Estimates for ideal, clean interfaces

surrogate r2SCAN+rVV10 gives P6<sub>3</sub>/mmc Ti<sub>2</sub>AlN (0001)/P6/mmm FeSn (20-21) a work of separation of 3.7 J/m^2.
surrogate r2SCAN+rVV10 predicts that Fm-3m Ir (111)/P4/nmm TmOI (001) (remark: this method failed a lab check: work of separation) has a work of separation of 0.6 J/m^2.
surrogate r2SCAN+rVV10 predicts that Pnma Bi<sub>2</sub>S<sub>3</sub> (100)/R-3m BaSiF<sub>6</sub> (11-20) has a work of separation of 0.2 J/m^2.
surrogate r2SCAN+rVV10 predicts that P42/mnm CoGa3(111) on P6/mmm LaGa2(0001) has a work of separation of 2.6 J/m^2.
surrogate r2SCAN+rVV10 gives R-3m NaErS<sub>2</sub> (0001)/R-3m YOF (0001) a work of separation of 0.3 J/m^2.
surrogate r2SCAN+rVV10 predicts that Cmcm CaAg (001)/Pnma CsPbBr<sub>3</sub> (010) (remark: this method failed a lab check: work of separation) has a work of separation of 1.4 J/m^2.
surrogate r2SCAN+rVV10 gives Im-3m Na (110)/Cmcm FeAl<sub>6</sub> (100) a work of separation of 1 J/m^2.
surrogate r2SCAN+rVV10 gives Pnma Cd<sub>2</sub>GeAs<sub>4</sub> (001)/P-3m1 Er<sub>2</sub>O<sub>2</sub>Se (01-11) a work of separation of 0.6 J/m^2.
surrogate r2SCAN+rVV10 predicts that W (110) on a B-terminated Ta<sub>2</sub>B (001) substrate (remark: this method has passed no lab check, and failed one on pairs that react) has a work of separation of 6 J/m^2.
surrogate r2SCAN+rVV10 predicts that I4/mmm TaNi2(001) on P21/c Ba2Bi2O5(100) (remark: this method failed a lab check: work of separation) has a work of separation of 1.4 J/m^2.
surrogate r2SCAN+rVV10 gives Pnma MgB<sub>4</sub> (001)/P6<sub>3</sub>/mmc GaSe (0001) a work of separation of 0.3 J/m^2.
surrogate r2SCAN+rVV10 gives Fm-3m Ni (110)/I4/mcm W<sub>5</sub>Si<sub>3</sub> (110) a work of separation of 5.3 J/m^2.
surrogate r2SCAN+rVV10 predicts that I41/amd ZrSiO4(100) on Fm-3m Na2O(111) has a work of separation of 0.5 J/m^2.
surrogate r2SCAN+rVV10 predicts that I4/mmm Mn2Au(001) on P4/mmm NbRu(111) has a work of separation of 4.1 J/m^2.
surrogate r2SCAN+rVV10 gives F-43m CdTe (110)/F-43m TiNiSn (110) a work of separation of 1.4 J/m^2.
surrogate r2SCAN+rVV10 gives P6322 Ni3N(10-11) on I4/mmm Y2BiO2(101) a work of separation of 2.4 J/m^2.
surrogate r2SCAN+rVV10 predicts that P6<sub>3</sub>mc MoN (10-10)/Fm-3m HoS (100) has a work of separation of 2.5 J/m^2.
surrogate r2SCAN+rVV10 gives Fm-3m ErSb (100)/Cmcm BaPd (010) a work of separation of 1 J/m^2.
surrogate r2SCAN+rVV10 gives I-42m Cu<sub>2</sub>CdSnTe<sub>4</sub> (001)/Pnnm CaCl<sub>2</sub> (010) a work of separation of 0.2 J/m^2.
surrogate r2SCAN+rVV10 gives Fm-3m ThGe (100)/P-3m1 CaMg<sub>2</sub>N<sub>2</sub> (10-11) (remark: this method failed a lab check: work of separation) a work of separation of 0.8 J/m^2.
surrogate r2SCAN+rVV10 predicts that Pm-3n Mo<sub>3</sub>Ge (100)/P6<sub>3</sub>/mmc Mg (10-11) has a work of separation of 2.5 J/m^2.
surrogate r2SCAN+rVV10 gives I-42d CuBS2(101) on Pnma BaCO3(001) a work of separation of 0.6 J/m^2.
surrogate r2SCAN+rVV10 predicts that Pmmn Ag<sub>3</sub>Sn (021)/P4<sub>2</sub>/mnm TaO<sub>2</sub> (100) has a work of separation of 0.6 J/m^2.
surrogate r2SCAN+rVV10 gives Fm-3m Co<sub>2</sub>MnSi (211)/Fd-3m SrPd<sub>2</sub> (100) a work of separation of 2.8 J/m^2.